Surrogate-model predictions

1. cubic Y2O3 in Ia-3, complex of an arsenic atom occupying an oxygen site and a germanium atom occupying an yttrium site: surrogate HSE06 binding energy for As_O(-1) + Ge_Y(-1) → As_O–Ge_Y(-2) 1.06 eV
2. GeO2 in P3121, B migration by the interstitial mechanism, α-quartz, charge +3: surrogate r2SCAN rate-limiting migration barrier 0.83 eV
3. polar orthorhombic HfO2, C_O-Co_i complex: estimated HSE06 (remark: shallow levels aren't counted) +3/+1 ionization level above the VBM 2.59 eV
4. zinc-blende SiGe, extra, interstitial nitrogen atom beside the germanium vacancy, an ordered alloy: surrogate HSE06 (remark: shallow levels aren't counted) transition level above valence band (0/-1) 0.45 eV
5. cubic BAs in F-43m, La occupying one B site with one Cu atom in place of a host B atom as its nearest neighbour: surrogate HSE06 pair binding energy for a Fermi level at mid-gap 0.27 eV
6. monoclinic ZrO2, substitutional Si on the Zr site paired with substitutional Be on the Zr site at nearest-neighbour distance: ML-predicted HSE06 (remark: shallow levels aren't counted) thermodynamic charge transition level (+1/0) from the valence band 0.81 eV
7. β-Si3N4 in P63/m, nearest-neighbor pair of Zr at a Si site and a Ta_Si substitution: ML-estimated HSE06 pair binding energy (Ta_Si(0) + Zr_Si(-1) → Ta_Si–Zr_Si(-1)) 1.13 eV
8. AlAs, Ru(i) in the +2 charge state, zinc-blende: ML-r2SCAN migration barrier 1.4 eV
9. wurtzite AlN, single Sn atom replacing Al as a nearest neighbour of the P_N substitutional defect: surrogate HSE06 (remark: shallow levels aren't counted) +3/+2 level relative to the VBM 0.07 eV
10. 3C-SiC in F-43m, nearest-neighbor pair of a titanium atom occupying a silicon site and a Mg_Si substitution: ML-HSE06 (remark: shallow levels aren't counted) transition level above valence band (0/-1) 0.56 eV
11. Si2N2O in Cmc21, Pt(i) carrying total charge +2, orthorhombic: ML-predicted r2SCAN activation energy for migration 0.88 eV
12. HfZrO4 in Pc, Ge_Hf substitution paired with Y substituting for Hf, an ordered alloy: ML-estimated HSE06 (remark: shallow levels aren't counted) depth of the -1/-3 level below the CBM 1.18 eV
13. α-quartz SiO2, Ca on Si's site next to interstitial H: ML-HSE06 binding energy for E_F pinned at the valence band's top 0.89 eV
14. TiO2, substitutional Sb on the Ti sublattice diffusing with a Ti vacancy with charge -3, rutile: ML-r2SCAN long-range migration barrier 1.98 eV
15. beta-Ga2O3 in C2/m, carbon replacing an oxygen atom paired with a vacancy on the gallium site: estimated HSE06 (remark: shallow levels aren't counted) E_C − ε(+4/+3) 2.58 eV
16. rutile SnO2, B_Sn-Sb_Sn complex: surrogate HSE06 binding energy of the complex formed via B_Sn(0) + Sb_Sn(+1) → B_Sn–Sb_Sn(+1) 0.24 eV
17. wurtzite GaN, Y on Ga's site next to Zn on Ga's site: surrogate HSE06 (remark: shallow levels aren't counted) location of ε(0/-1) above the valence band edge 0.4 eV
18. hexagonal BN, complex of copper in place of one boron atom and substitutional indium on the boron sublattice: ML-predicted HSE06 complex binding energy with E_F at mid-gap 0.6 eV
19. cubic GaAs, nearest-neighbor pair of sulfur substituting for arsenic and a B_Ga substitution: surrogate HSE06 charge-conserving binding energy for B_Ga(0) + S_As(+1) → B_Ga–S_As(+1) -0.27 eV
20. α-Al2O3 in R-3c, substitutional arsenic on the oxygen sublattice next to yttrium substituting for aluminum: ML-predicted HSE06 binding energy (positive if they attract) (Fermi level at the conduction band's bottom) 0.15 eV
21. c-In2O3, extra, interstitial Cl atom beside Be in place of one In atom: ML-predicted HSE06 binding energy with pair and constituents neutral 2.72 eV
22. hexagonal La2O3, F_O substitutional defect as a nearest neighbour of the Ta_La substitutional defect: ML-HSE06 pair binding energy (F_O(+1) + Ta_La(0) → F_O–Ta_La(+1)) 0.15 eV
23. Si in Fd-3m, Fe migration by the vacancy mechanism, diamond-cubic, on Si's site, paired with a vacancy of Si, charge +1: ML-predicted r2SCAN hopping barrier for long-range diffusion 1.31 eV
24. HfSiO4 in I41/amd, nearest-neighbour pair of the Sn-on-Hf substitution and a vacant O site: ML-predicted HSE06 binding energy (Fermi level at the conduction band's bottom) -1.08 eV